Approximate values from a learned model for possibly hypothetical materials (not first-principles results):

When the zinc selenide/indium antimonide interface, strained to GaAs (001) is calculated with ML-HSE06+SOC, the predicted second layer's gap is 0.099 eV.
We ran ML-DFT-PBEsol on Ca₂Ge₅N₈ (Pmn2₁, No. 31) and found that its predicted least direct gap is 2.21 eV.
We ran ML-DFT-HSE06 on AlGaSe₃ (Cc, No. 9) and found that its birefringence is 0.062.
We ran ML-DFT-r2SCAN on FO₃Sr₄ (Pm3̄m, No. 221) and found that its unscreened plasma energy of free electrons is 3.65 eV.
We ran ML-DFT-r2SCAN on CaAu2ZnF8 (P-1) (at 300 K) and found that its isochoric heat capacity is 2.53 MJ/(m³ K).
When AlIn₂ (C2/c, No. 15) is calculated with ML-DFT-r2SCAN, the states at the Fermi level is 0.400 per eV per atom.
When cubic aluminum phosphide (100)/tetragonal manganese dioxide (101) is calculated with ML-r²SCAN+rVV10 with HSE06 band edges, the conduction offset (film less substrate) is 1.21 eV.
We ran ML-r²SCAN+rVV10 and r²SCAN on Ba₄OPSb (I4mm, No. 107) and found that its strongest infrared line is 235 cm-1.
When MgCo2As2 (I4/mmm) is calculated with ML-DFT-r2SCAN, the magnetic moment is 0.028 μB/atom.
When CrTiVW (F4̄3m, No. 216) is calculated with ML-DFT-r2SCAN, the lowest plasmon is 11.0 eV.
We ran ML-DFT-r2SCAN on YMgPd2In2 (P-3m1) (remark: probably metallic, and in good metals electrons carry most of the heat) and found that its minimum lattice thermal conductivity is 0.578 W/(m K).
When BOsW (C2/m, No. 12) is calculated with ML-DFT-r2SCAN, the interband ε2 (0.75 eV) is 35.4.
When C₄Cl₂N₄PtTl₂ (C2/c, No. 15) is calculated with ML-DFT-r2SCAN, the distance to the next valence band is 0.054 eV.
We ran ML-r²SCAN+rVV10 with HSE06 band edges on orthorhombic Ba₂ZnBi₂ (010)/tetragonal Ca₂ZnN₂ (001) and found that its conduction offset (film less substrate) is -0.58 eV.
We ran ML-r²SCAN+rVV10 on a cobalt aluminide (110)/lithium tantalate (101̄0) stack (remark: this method failed a lab check) and found that its work of adhesion (at most twice the metal's surface energy) is 1.21 J/m².
When DyLiO₆SrW (P2₁, No. 4) is calculated with ML-r²SCAN+U shifted to the HSE06 gap, the Abbe number is 30.5.
When AgSiTeO6 (C2/c) is calculated with ML-DFT-r2SCAN, the vibrational free energy (298 K) is 59 meV/atom.
We ran ML-DFT-r2SCAN on C₂SnThTi₄ (P6̄m2, No. 187) and found that its states at Fermi level is 0.541 per eV per atom.
When Be₆Hg₃₂MoSe₄₀V (P4̄, No. 81) is calculated with ML-r²SCAN+rVV10, the largest atomic moment is 2.01 μB.
When Ir8RhAs2 (Immm) is calculated with ML-DFT-r2SCAN, the interband ε2 (1 eV) is 64.
We ran ML-r²SCAN+U on FeO₆OsSb (P3̄1c, No. 163) and found that its largest spin moment within a sphere is 3.99 μB.
When Ca₂PtRuW (I4cm, No. 108) is calculated with ML-DFT-r2SCAN, the interband ε2 (1.5 eV) is 20.2.
We ran ML-r²SCAN+rVV10 on Zn2GeS3 (Pnma) and found that its elastic constant (C66) is 25.4 GPa.
When SrAu2In5 (Immm) is calculated with ML-DFT-r2SCAN, the volume is 25.0 Å³/atom.